Estimated by a model fitted to DFT

ScAl3N4(010) (Cm) [wurtzite (11-20)]/Ba3P2O8(0001) (R-3m) interface; ML-predicted r2SCAN+rVV10; work per unit area to separate the interface into two free surfaces: 0.76 J/m²
ScS(100) (Fm-3m)/CuAu3(100) (Pm-3m) interface; ML-predicted r2SCAN+rVV10; work per unit area to separate the interface into two free surfaces: 1.75 J/m²
Pd13Te3(100) (Fd-3m)/CaSe(100) (Fm-3m) interface; ML-predicted r2SCAN+rVV10 (remark: this method failed a lab check: work of separation); work per unit area to separate the interface into two free surfaces: 1.31 J/m²
FePt(001) (P4/mmm)/Sb2S3(100) (Pnma) interface; ML-predicted r2SCAN+rVV10 (remark: this method failed a lab check: work of separation); work per unit area to separate the interface into two free surfaces: 2.38 J/m²